Estimated by a model fitted to DFT

hexagonal Tb(0001)/hexagonal SrPd$_5$(0001) junction by ML-predicted r2SCAN+rVV10 -> work of separation 4.51 J/m²
orthorhombic InS(101)/rhombohedral B$_6$P(01$\bar{1}$2) junction by ML-predicted r2SCAN+rVV10 -> work of separation 2 J/m²
trigonal Ti$_2$O(10$\bar{1}$0)/rhombohedral LiNbO$_3$(11$\bar{2}$0) junction by ML-predicted r2SCAN+rVV10 (remark: this method failed a lab check: work of separation) -> work of separation 3.79 J/m²
kagome CoSn(0001)/hexagonal GaS(0001) junction by ML-predicted r2SCAN+rVV10 (remark: this method failed a lab check: work of separation) -> work of separation 0.97 J/m²
Pmc21 AlGaN2(010) [wurtzite (10-10)] on C2/c SnNb2O6(100) by ML-predicted r2SCAN+rVV10 -> work of separation 0.77 J/m²
cubic TiIr$_3$(110)/A15 Nb$_3$Au(110) junction by ML-predicted r2SCAN+rVV10 -> work of separation 6.51 J/m²
B2 YAg(111)/rock-salt NaI(110) junction by ML-predicted r2SCAN+rVV10 (remark: this method failed a lab check: work of separation) -> work of separation 0.65 J/m²
Au(001) deposited on Al-terminated 211 MAX-structured Ti$_2$AlN(0001) by ML-predicted r2SCAN+rVV10 (remark: this method has passed no lab check, and failed one on pairs that react) -> work of separation 3.13 J/m²
P63/mmc V2AlC(0001) on P63/mmc BaAgSb(10-10) by ML-predicted r2SCAN+rVV10 (remark: this method failed a lab check: work of separation) -> work of separation 1.75 J/m²
cubic Ir(111)/rutile IrO$_2$(100) junction by ML-predicted r2SCAN+rVV10 -> work of separation 2.63 J/m²
orthorhombic BeSiN$_2$(010)/half-Heusler ThNiSn(110) junction by ML-predicted r2SCAN+rVV10 -> work of separation 1.87 J/m²
cubic Cu$_3$NbS$_4$(110)/monoclinic LaTaO$_4$(100) junction by ML-predicted r2SCAN+rVV10 -> work of separation 0.8 J/m²
bcc Na(100)/orthorhombic Nb$_2$C(201) junction by ML-predicted r2SCAN+rVV10 -> work of separation 1.29 J/m²
rhombohedral NaTmS$_2$(10$\bar{1}$4)/perovskite CaSnO$_3$(001) junction by ML-predicted r2SCAN+rVV10 -> work of separation 0.94 J/m²
cubic SrMg(100)/cubic HfRu(110) junction by ML-predicted r2SCAN+rVV10 -> work of separation 2.41 J/m²
tetragonal Ti$_5$Si$_4$(100)/cubic CoGa(111) junction by ML-predicted r2SCAN+rVV10 -> work of separation 4.83 J/m²
cubic Mo$_3$Ge(100)/rhombohedral Ni$_3$S$_2$(10$\bar{1}$1) junction by ML-predicted r2SCAN+rVV10 -> work of separation 2.86 J/m²
tetragonal Nb$_{21}$S$_8$(110)/trigonal GeO$_2$(10$\bar{1}$0) junction by ML-predicted r2SCAN+rVV10 (remark: this method failed a lab check: work of separation) -> work of separation 3.78 J/m²
wurtzite-derived Zn$_2$PN$_3$(100)/cubic GaP(110) junction by ML-predicted r2SCAN+rVV10 -> work of separation 0.99 J/m²
fcc Rh(110)/cubic Y$_2$O$_3$(110) junction by ML-predicted r2SCAN+rVV10 (remark: this method failed a lab check: work of separation) -> work of separation 2.1 J/m²
Cmce CoGe2(110) on Fm-3m NaCl(110) by ML-predicted r2SCAN+rVV10 (remark: this method failed a lab check: work of separation) -> work of separation 0.64 J/m²
cubic V$_3$Ge(100)/C15 MgCu$_2$(100) junction by ML-predicted r2SCAN+rVV10 -> work of separation 3.49 J/m²
cubic Nb$_3$Sn(100)/cubic DyH$_2$(110) junction by ML-predicted r2SCAN+rVV10 -> work of separation 2.33 J/m²
Fm-3m LuS(100) on R-3m KLuS2(10-11) by ML-predicted r2SCAN+rVV10 (remark: this method failed a lab check: work of separation) -> work of separation 0.51 J/m²
Pm-3m ScRh3(100) on Fd-3m YRh2(110) by ML-predicted r2SCAN+rVV10 -> work of separation 4.09 J/m²
Fd-3m ZrMo2(110) on Fm-3m AcH2(110) by ML-predicted r2SCAN+rVV10 -> work of separation 2.27 J/m²
cubic SrS(100)/orthorhombic Na$_2$PtO$_2$(010) junction by ML-predicted r2SCAN+rVV10 -> work of separation 0.67 J/m²
Hf(0001) on OsB2(110) (ruthenium diboride structure) by ML-predicted r2SCAN+rVV10 (remark: this method has passed no lab check, and failed one on pairs that react) -> work of separation 5.28 J/m²
hexagonal Hf(0001)/rhombohedral YI$_3$(0001) junction by ML-predicted r2SCAN+rVV10 (remark: this method failed a lab check: work of separation) -> work of separation 0.49 J/m²
cubic YZn(100)/cubic InSb(110) junction by ML-predicted r2SCAN+rVV10 (remark: this method failed a lab check: work of separation) -> work of separation 1.88 J/m²
hexagonal NbAu$_2$(11$\bar{2}$0)/cubic LaNi$_2$(100) junction by ML-predicted r2SCAN+rVV10 -> work of separation 3.36 J/m²
RuAl(110) deposited on Y-terminated aluminium diboride-structured YB$_2$(0001) by ML-predicted r2SCAN+rVV10 (remark: this method has passed no lab check, and failed one on pairs that react) -> work of separation 3.43 J/m²